Predictions of a model fitted to DFT for materials that may not exist (not simulated directly):

Within an ML model of a dielectric-dependent hybrid+SOC, the interface of SrSnO3 with Sr0.5Pb0.5SnO3 (substrate: Ba0.5Pb0.5TiO3(001)) (remark: this method failed a lab check) is found to have a conduction band discontinuity ΔE_c (positive if higher in Sr0.5Pb0.5SnO3) of 0.06 eV.
Within ML-r²SCAN, Ta2Zr3Ni3 intermetallic (space group Pmmm, orthorhombic) is found to have a rigidity modulus of 44.2 GPa.
Within ML-r²SCAN+rVV10, amorphous Si26.2Ca10.7O63.1 (remark: a learned potential made the glass) is found to have a gravimetric density of 2.56 g/cm^3.
Within an ML model of a dielectric-dependent hybrid+SOC, the interface of La0.5Bi0.5ScO3 with SrHfO3 (substrate: SrTiO3(001)) (remark: this method failed a lab check) is found to have a valence band discontinuity ΔE_v (positive if higher in La0.5Bi0.5ScO3) of 1.35 eV.
Ta3Pd4 intermetallic (space group P4/mmm, tetragonal) was studied in ML-r²SCAN, where its ω_p equals 4.65 eV.
Within ML-r²SCAN, a neutral nitrogen vacancy (V_N) in ZnY2GeN4 (space group Pmn2_1, orthorhombic) (N-rich) is found to have a ΔE_f of 2.32 eV.
BaCaSrTe3 (space group Pnma) was studied in ML-evGW0, where its estimated band-gap energy equals 3.07 eV.
Within ML-r²SCAN+rVV10, amorphous GaTeS (atomic ratio Ga:Te:S = 27:10:63) (remark: a learned potential made the glass) is found to have a gravimetric density of 3.38 g/cm^3.
Within ML-r²SCAN, Cd in Cu at 650 K is found to have a free energy of solute segregation to grain boundaries of -0.50 eV.
the beryllium tin oxide Be6SnO8 (space group Fm-3m, cubic) was studied in ML-r²SCAN, where its static k value equals 9.1.
Within ML-r²SCAN+rVV10, an Ir(110) contact to ML ZrS2 is found to have an unrelaxed W_sep of 2.36 J/m^2.
a VTe2 contact to ML MoSi2N4 was studied in ML-r²SCAN+rVV10 with HSE06 band edges (remark: this method failed a lab check), where its Φ_Bn equals 1.12 eV.
A magnesium vacancy (Vac_Mg) in Mg2V2Si3PdO12 (space group C2/c, monoclinic) was studied in ML-r²SCAN with HSE06 band edges (remark: further charges may be stable), where its (+/0) thermodynamic transition level above the valence band edge equals 0.34 eV.
The (010) facet of ordered Sc0.75In0.25N (space group Cmmm, orthorhombic) was studied in ML-r²SCAN, where its E_surf equals 1.23 J/m^2.
Within ML-r²SCAN+rVV10, VCoSiGeTe8 (space group P4/mmm, tetragonal) is found to have a ΔE_f of -0.09 eV per atom.
Within ML-r²SCAN, Ra6HfSe2O6 (space group Fm-3m) (temperature: 300) is found to have an isotopically pure average lattice thermal conductivity at 300 K (r2SCAN, BTE) of 1.52 W/m-K.
Fm-3m Co(100) on I4/mmm Sr2TiO4(001) was studied in ML-r²SCAN+rVV10 (remark: this method failed a lab check), where its work of separation W_sep equals 1.13 J/m^2.
Within ML-r²SCAN+rVV10, the (110) facet of Rb2Ti(AsO4)2 (space group P2_1/c, monoclinic) is found to have an ionization potential of 6.29 eV.
Pr3Pt2 intermetallic (space group R-3, rhombohedral) was studied in ML-r²SCAN, where its rigidity modulus equals 13.3 GPa.
Within ML-r²SCAN, the (101) facet of YCoZn intermetallic (space group Pnma, orthorhombic) is found to have a WF of 3.06 eV.
Within ML-r²SCAN, the (031) facet of thallium tin telluride Tl2SnTe3 (space group Pnma, orthorhombic) (from the bulk band edges) is found to have an ionization potential of 4.76 eV.
Within ML-HSE06+SOC, the interface of ZnCdSe (37.5% Zn) with Cd0.375Mg0.625S0.125Se0.6875Te0.1875 (substrate: CdS0.6875Te0.3125(001)) (remark: this method failed a lab check) is found to have a valence band discontinuity ΔE_v (positive if higher in Zn0.375Cd0.625Se) of 0.20 eV.
Within ML-r²SCAN+U, O and Se on each other's sites in TiSeO4 (space group Pnma) (charge: 0) is found to have a defect formation energy E_form of a closely spaced antisite pair of 5.70 eV.
Cr2Rh3Pd3 intermetallic (space group Amm2, orthorhombic) was studied in ML-r²SCAN, where its ΔE_f equals -0.07 eV per atom.